formula & functional & remark & work of separation [J/m²] \\
\hline
tetragonal BiOI(001) grown on tetragonal CuAl2(110) & ML-r2SCAN+rVV10 & this method failed a lab check & 0.37 \\
matlockite-type NdOCl(001) grown on trirutile ZnSb2O6(100) & ML-r2SCAN+rVV10 & this method failed a lab check & 0.44 \\
hexagonal Ru(10-10) grown on rhombohedral NaErS2(10-14) & ML-r2SCAN+rVV10 & this method failed a lab check & 1.79 \\
cubic RbCl(100) grown on tetragonal Sr2ZnN2(001) & ML-r2SCAN+rVV10 & this method failed a lab check & 0.38 \\
cubic LiCl(100) grown on hexagonal Tm(0001) & ML-r2SCAN+rVV10 & this method failed a lab check & 0.78 \\
face-centered cubic Au(110) grown on cubic CoAl2O4(110), coincidence cell 2 & ML-r2SCAN+rVV10 & this method failed a lab check & 0.97 \\
rhombohedral Ba2NF(10-14) grown on B3 AlSb(111)A, coincidence cell 2 & ML-r2SCAN+rVV10 & this method failed a lab check & 1.43 \\
orthorhombic BaCO3(001) grown on orthorhombic BaZnOS(010) & ML-r2SCAN+rVV10 & this method failed a lab check & 0.43 \\
tetragonal BiOCl(001) grown on bcc Cr(110), coincidence cell 3 & ML-r2SCAN+rVV10 & this method failed a lab check & 1.16 \\
body-centered cubic Li(110) grown on rutile-type CoF2(110) & ML-r2SCAN+rVV10 & this method failed a lab check & 1.81 \\
cubic antiperovskite Na3OCl(100) grown on tetragonal TiAlN2(001) [rock salt (100)] & ML-r2SCAN+rVV10 & this method failed a lab check & 2.02 \\
P-4m2 AlGaAs2(100) [zincblende (110)] on P-3m1 La2O2S(0001) & ML-r2SCAN+rVV10 & this method failed a lab check & 1.19 \\
hexagonal C(0001) grown on HgSe3(100) (P-42_1m), coincidence cell 2 & ML-r2SCAN+rVV10 & this method failed a lab check & 0.23 \\
hexagonal Ru(0001) grown on cubic C(110), coincidence cell 4 & ML-r2SCAN+rVV10 & this method failed a lab check & 5.24 \\
tetragonal FePt(100) grown on Cu3Au-type VIr3(100) & ML-r2SCAN+rVV10 & this method failed a lab check & 5.44 \\
cubic TiRu(100) grown on orthorhombic InGaN2(110) [wurtzite (10-10)] & ML-r2SCAN+rVV10 & this method failed a lab check & 3.59 \\
tetragonal Hf5Te4(110) grown on tetragonal ZnP2(001) & ML-r2SCAN+rVV10 & this method failed a lab check & 0.76 \\
I4/mcm Ta2Ni(211) on P43212 SiO2(100), fit 2 & ML-r2SCAN+rVV10 & this method failed a lab check & 3.46 \\
rhombohedral Bi3Se4(0001) grown on trigonal Ti2O(0001) & ML-r2SCAN+rVV10 & this method failed a lab check & 3.29 \\
Im-3m Ir3Ge7(100) on Fm-3m ThP(100) & ML-r2SCAN+rVV10 & this method failed a lab check & 1.91 \\
rhombohedral RbDyO2(0001) grown on hexagonal MoSe2(0001) & ML-r2SCAN+rVV10 & this method failed a lab check & 0.30 \\
Pm-3n V3Sn(110) on C2/m In2Si2O7(010) & ML-r2SCAN+rVV10 & this method failed a lab check & 3.74 \\
sillenite-type Bi12GeO20(110) grown on cubic MgAl2O4(110) & ML-r2SCAN+rVV10 & this method failed a lab check & 1.46 \\
I4/mmm Sr4As2O(001) on I4/mcm CoSn2(110) & ML-r2SCAN+rVV10 & this method failed a lab check & 1.00 \\
I4/mmm PbF4(001) on Fm-3m ZrO2(111), fit 3 & ML-r2SCAN+rVV10 & this method failed a lab check & 0.84 \\
F-43m CdSe(110) on Fd-3m TiW(100) [bcc (100)] & ML-r2SCAN+rVV10 & this method failed a lab check & 2.26 \\
trigonal TiSe2(0001) grown on hexagonal InGaO3(0001) & ML-r2SCAN+rVV10 & this method failed a lab check & 0.28 \\
Cmcm VB(111) on I4/mmm Sr4P2O(110) & ML-r2SCAN+rVV10 & this method failed a lab check & 1.13 \\
rhombohedral perovskite PrAlO3(10-14) grown on monoclinic XeF4(10-2) & ML-r2SCAN+rVV10 & this method failed a lab check & 1.71 \\
hexagonal WC(10-10) grown on hexagonal NiSb(0001) & ML-r2SCAN+rVV10 & this method failed a lab check & 3.88 \\
cubic V3Si(110) grown on cubic C(110), coincidence cell 2 & ML-r2SCAN+rVV10 & this method failed a lab check & 5.93 \\
cubic CdTe(110) grown on cubic RbI(100) & ML-r2SCAN+rVV10 & this method failed a lab check & 0.18 \\